| Crystal | Symmetry | Method | Result |
|---|---|---|---|
| Ag2ZrTeO6 | Fm-3m | ML-r2SCAN+U | electron effective mass m* 0.3 mₑ |
| non-crystalline silicon tantalum oxynitride (Ta/(Si+Ta) = 0.36, N/(N+O) = 0.34) | - | an ML model of a learned potential | volumetric mass density 4.6 g/cm3 |